Surrogate-model predictions

Formula  Space group  System  Theory  Remark  Result
ordered Hf0.5Zr0.5O2  Pc  substitutional F on the O site paired with substitutional Lu on the Zr site, an ordered alloy  ML-HSE06  shallow levels aren't counted  (1+/0) level relative to the valence band maximum 0.44 eV
HfO2  Pca21  vacancy of Hf next to interstitial Fe  ML-predicted HSE06  shallow levels aren't counted  (3-/4-) level relative to the valence band maximum 4.94 eV
beta-Si3N4  P63/m  Sn on Si's site next to Zr on Si's site  surrogate HSE06  shallow levels aren't counted  (0/2-) level relative to the valence band maximum 3.99 eV
diamond (C)  -  As on a lattice site paired with Cl on a lattice site  ML-estimated HSE06  shallow levels aren't counted  (3+/2+) level relative to the valence band maximum 0.95 eV
zinc-blende GaP  F-43m  Cd on Ga's site next to interstitial Cl  estimated HSE06  shallow levels aren't counted  (1-/2-) level relative to the valence band maximum 1.54 eV
AlN  -  interstitial Cl atom paired with an interstitial Co atom  ML-HSE06  shallow levels aren't counted  (1-/2-) level relative to the valence band maximum 5.53 eV
wurtzite BeO  P6_3mc  substitutional Ga on the O site paired with an interstitial F atom  surrogate HSE06  shallow levels aren't counted  (1-/2-) level relative to the valence band maximum 5.31 eV
β-Ga2O3  -  substitutional C on the O site paired with an interstitial Ni atom  ML-predicted HSE06  shallow levels aren't counted  (1-/2-) level relative to the valence band maximum 4.15 eV
diamond cubic Si  Fd-3m  In on Si's site next to Zn on Si's site  ML-estimated HSE06  shallow levels aren't counted  acceptor ionization energy (0/1-) 0.51 eV
cuprite (Cu2O)  -  substitutional Ca on the Cu site paired with an interstitial Co atom  estimated HSE06  shallow levels aren't counted  (1+/0) level relative to the valence band maximum 1.28 eV
4H-SiC  -  substitutional Cl on the C site paired with substitutional Mg on the C site  ML-predicted HSE06  shallow levels aren't counted  acceptor ionization energy (0/1-) 2.73 eV
α-quartz SiO2  P3_221  substitutional Ge on the Si site paired with substitutional Nb on the Si site  estimated HSE06  shallow levels aren't counted  (1-/2-) level relative to the valence band maximum 7.68 eV
Ge  -  interstitial Cl atom paired with an interstitial Li atom  surrogate HSE06  shallow levels aren't counted  (1+/0) level relative to the valence band maximum 0.59 eV
bixbyite In2O3  Ia-3  Be on In's site next to interstitial O  surrogate HSE06  shallow levels aren't counted  (2+/1+) level relative to the valence band maximum 0.49 eV
ZrSiO4  I4_1/amd  substitutional Cu on the Si site paired with an O vacancy  surrogate HSE06  shallow levels aren't counted  (2+/1+) level relative to the valence band maximum 0.65 eV
rutile SnO2  P42/mnm  B on Sn's site next to Ge on Sn's site  ML-HSE06  shallow levels aren't counted  acceptor ionization energy (0/1-) 1.14 eV
A-type La2O3  -  substitutional Ag on the La site paired with substitutional Mo on the La site  ML-estimated HSE06  shallow levels aren't counted  (1-/2-) level relative to the valence band maximum 4.12 eV
ZnO  -  substitutional Mo on the Zn site paired with an interstitial Cl atom  estimated HSE06  shallow levels aren't counted  (3+/2+) level relative to the valence band maximum 1.23 eV
argutite (GeO2)  -  substitutional Be on the Ge site paired with a Ge vacancy  ML-HSE06  shallow levels aren't counted  (2-/3-) level relative to the valence band maximum 2.19 eV
anatase TiO2  -  substitutional Cl on the O site paired with an interstitial Cu atom  ML-HSE06  shallow levels aren't counted  (3+/2+) level relative to the valence band maximum 1.86 eV
zinc-blende GaAs  F-43m  Ge on Ga's site next to interstitial N  estimated HSE06  shallow levels aren't counted  (1+/0) level relative to the valence band maximum 0.21 eV
BN  F-43m  Na on B's site next to interstitial H  ML-estimated HSE06  shallow levels aren't counted  (1+/0) level relative to the valence band maximum 0.6 eV
fluorite CaF2  -  substitutional C on the F site paired with an interstitial vanadium atom  surrogate HSE06  shallow levels aren't counted  acceptor ionization energy (0/1-) 7.31 eV
monoclinic ZrO2  P2_1/c  substitutional C on the Zr site paired with substitutional Ti on the Zr site  ML-predicted HSE06  shallow levels aren't counted  (1-/3-) level relative to the valence band maximum 4.28 eV
alpha-Al2O3  R-3c  C on Al's site next to Te on O's site  estimated HSE06  shallow levels aren't counted  (5+/3+) level relative to the valence band maximum 0.46 eV
InGaZnO4  P2/m  Fe on Ga's site next to Mn on Ga's site, an ordered alloy  surrogate HSE06  shallow levels aren't counted  (1+/0) level relative to the valence band maximum 1.23 eV
sphalerite (ZnS)  -  Zn vacancy paired with an interstitial N atom  estimated HSE06  shallow levels aren't counted  acceptor ionization energy (0/1-) 1.42 eV
molybdenite (MoS2)  P6_3/mmc  substitutional Ag on the Mo site paired with substitutional Ag on the Mo site  ML-estimated HSE06  shallow levels aren't counted  acceptor ionization energy (0/1-) 0.34 eV
GaSb  -  substitutional Ca on the Ga site paired with an interstitial Fe atom  ML-HSE06  shallow levels aren't counted  acceptor ionization energy (0/1-) 0.51 eV
GaN  -  substitutional C on the Ga site paired with substitutional Ca on the Ga site  estimated HSE06  shallow levels aren't counted  (1+/0) level relative to the valence band maximum 0.83 eV
MgO  -  substitutional Ga on the Mg site paired with an interstitial N atom  ML-predicted HSE06  shallow levels aren't counted  (3+/2+) level relative to the valence band maximum 0.66 eV